Surrogate-model predictions

Crystal; Symmetry; Case; Functional; Result
As1 Ga1; -; pair made of a Zr-for-Ga substitution and a Sn-for-Ga substitution; estimated HSE06; pairing energy for (Sn_{Ga}-Zr_{Ga}) (q = 0) formed from Sn_{Ga} (q = +1) + Zr_{Ga} (q = +1) + 2 e⁻ (positive if bound) -0.26 eV
monoclinic HfO2; No. 14; pair made of a Sr-for-Hf substitution and an Al-for-Hf substitution; ML-predicted HSE06; pairing energy for (Al_{Hf}-Sr_{Hf}) (q = -3) formed from Al_{Hf} (q = -1) + Sr_{Hf} (q = -2) (positive if bound) 0.22 eV
Si; -; pair made of substitutional P and substitutional Fe; surrogate HSE06; pairing energy for (Fe_{Si}-P_{Si}) (q = +1) formed from Fe_{Si} (q = 0) + P_{Si} (q = +1) (positive if bound) 0.36 eV
alpha-Al2O3; No. 167; pair made of a Sn-for-Al substitution and a Br-for-O substitution; ML-predicted HSE06; pairing energy for (Br_{O}-Sn_{Al}) (q = 0) formed from Br_{O} (q = +1) + Sn_{Al} (q = -1) (positive if bound) 1.05 eV
zircon-type HfSiO4; -; pair made of a N-for-O substitution and an Ag-for-Hf substitution; ML-predicted HSE06; pairing energy for (Ag_{Hf}-N_{O}) (q = -4) formed from Ag_{Hf} (q = -3) + N_{O} (q = -1) (positive if bound) -1.23 eV
2H-WS2; -; pair made of Mn in an interstitial position and a Mo-for-W substitution; estimated HSE06; pairing energy for (Mo_{W}-Mn_{i}) (q = +1) formed from Mo_{W} (q = 0) + Mn_{i} (q = +1) (positive if bound) 0.05 eV
Cd1 Te1; -; pair made of O in an interstitial position and an Ag-for-Cd substitution; ML-estimated HSE06; pairing energy for neutral pair from neutral constituents (positive if bound) 0.27 eV
wurtzite ZnO; P63mc; Ca on Zn's site next to Ge on Zn's site; estimated HSE06; pairing energy for (Ca_{Zn}-Ge_{Zn}) (q = +2) formed from Ca_{Zn} (q = 0) + Ge_{Zn} (q = +2) (positive if bound) 0.14 eV
4H-SiC; -; pair made of O in an interstitial position and a Pd-for-Si substitution; ML-estimated HSE06; pairing energy for neutral pair from neutral constituents (positive if bound) 1 eV
tetragonal SrTiO3; No. 140; pair made of a Si-for-O substitution and an Al-for-Ti substitution; surrogate HSE06; pairing energy for neutral pair from neutral constituents (positive if bound) 2.4 eV
rutile TiO2; No. 136; pair made of C in an interstitial position and an Al-for-Ti substitution; estimated HSE06; pairing energy for neutral pair from neutral constituents (positive if bound) 2.81 eV
molybdenite (MoS2); No. 194; pair made of a vacant S site and a Ca-for-Mo substitution; ML-estimated HSE06; pairing energy for (Ca_{Mo}-Vac_{S}) (q = -2) formed from Ca_{Mo} (q = -2) + Vac_{S} (q = 0) (positive if bound) 0.68 eV
In1 P1; -; pair made of H in an interstitial position and Cu in an interstitial position; estimated HSE06; pairing energy for (Cu_{i}-H_{i}) (q = +2) formed from Cu_{i} (q = +1) + H_{i} (q = +1) (positive if bound) -0.18 eV
hexagonal BN; -; pair made of K in an interstitial position and a vacant N site; ML-HSE06; pairing energy for Fermi level at the valence band maximum (positive if bound) -0.33 eV
α-quartz SiO2; -; pair made of Na in an interstitial position and a Cu-for-Si substitution; ML-HSE06; pairing energy for (Cu_{Si}-Na_{i}) (q = 0) formed from Cu_{Si} (q = -1) + Na_{i} (q = +1) (positive if bound) 1.86 eV
sphalerite (ZnS); -; pair made of a Ga-for-Zn substitution and a Be-for-Zn substitution; ML-predicted HSE06; pairing energy for Fermi level at the conduction band minimum (positive if bound) 0.15 eV
C-type Y2O3; -; pair made of a Te-for-O substitution and a Si-for-O substitution; surrogate HSE06; pairing energy for (Si_{O}-Te_{O}) (q = +8) formed from Si_{O} (q = +6) + Te_{O} (q = +2) (positive if bound) -1.15 eV
CuAu-I ordered InGaAs2; No. 115; pair made of a Ni-for-Ga substitution and a F-for-As substitution, an ordered alloy; ML-estimated HSE06; pairing energy for Fermi level at the conduction band minimum (positive if bound) 0.83 eV
β-Si3N4; -; pair made of a Sn-for-Si substitution and a B-for-Si substitution; estimated HSE06; pairing energy for (B_{Si}-Sn_{Si}) (q = -3) formed from B_{Si} (q = -1) + Sn_{Si} (q = -2) (positive if bound) -0.59 eV
rhombohedral LaAlO3; -; pair made of a W-for-La substitution and a Ca-for-La substitution; ML-HSE06; pairing energy for Fermi level at the valence band maximum (positive if bound) 0.17 eV
zircon-type ZrSiO4; -; pair made of a Si interstitial and a Re-for-Si substitution; ML-estimated HSE06; pairing energy for Fermi level at the valence band maximum (positive if bound) -2.87 eV
cubic In2O3; -; pair made of Mn in an interstitial position and a Ca-for-In substitution; surrogate HSE06; pairing energy for (Ca_{In}-Mn_{i}) (q = +3) formed from Ca_{In} (q = -1) + Mn_{i} (q = +4) (positive if bound) 2.12 eV
Al1 N1; -; pair made of Fe in an interstitial position and a Be-for-Al substitution; ML-predicted HSE06; pairing energy for (Be_{Al}-Fe_{i}) (q = +2) formed from Be_{Al} (q = 0) + Fe_{i} (q = +2) (positive if bound) 1.87 eV
zinc-blende SiGe; F-43m; Br on Si's site next to F on Si's site, an ordered alloy; ML-estimated HSE06; pairing energy for Fermi level at the conduction band minimum (positive if bound) 0.99 eV
beta-Ga2O3; No. 12; pair made of a Ti-for-Ga substitution and a Cu-for-Ga substitution; surrogate HSE06; pairing energy for (Cu_{Ga}-Ti_{Ga}) (q = +2) formed from Cu_{Ga} (q = +1) + Ti_{Ga} (q = +1) (positive if bound) -0.13 eV
Mg1 O1; -; pair made of Cr in an interstitial position and a Zr-for-Mg substitution; estimated HSE06; pairing energy for (Zr_{Mg}-Cr_{i}) (q = +1) formed from Zr_{Mg} (q = +1) + Cr_{i} (q = 0) (positive if bound) 0.86 eV
HfZrO4; Pc; Be on Hf's site next to interstitial H, an ordered alloy; estimated HSE06; pairing energy for (Be_{Hf}-H_{i}) (q = +2) formed from Be_{Hf} (q = +1) + H_{i} (q = +1) (positive if bound) 0.78 eV
sinoite (Si2N2O); -; pair made of H in an interstitial position and a Sr-for-Si substitution; ML-HSE06; pairing energy for Fermi level in the middle of the gap (positive if bound) 3.07 eV
hexagonal La2O3; P-3m1; Li on La's site next to Y on La's site; ML-estimated HSE06; pairing energy for (Li_{La}-Y_{La}) (q = -2) formed from Li_{La} (q = -2) + Y_{La} (q = 0) (positive if bound) 0.15 eV
InGaZnO4; P2/m; N on O's site next to Si on In's site, an ordered alloy; ML-predicted HSE06; pairing energy for neutral pair from neutral constituents (positive if bound) 1.47 eV
Ge; -; pair made of Fe in an interstitial position and substitutional Zn; ML-estimated HSE06; pairing energy for (Zn_{Ge}-Fe_{i}) (q = -1) formed from Zn_{Ge} (q = -2) + Fe_{i} (q = +1) (positive if bound) 0.82 eV
cubic CaF2; -; pair made of a Ta-for-Ca substitution and a Ta-for-Ca substitution; ML-HSE06; pairing energy for (Ta_{Ca}-Ta_{Ca}) (q = +1) formed from Ta_{Ca} (q = 0) + Ta_{Ca} (q = +1) (positive if bound) 0.99 eV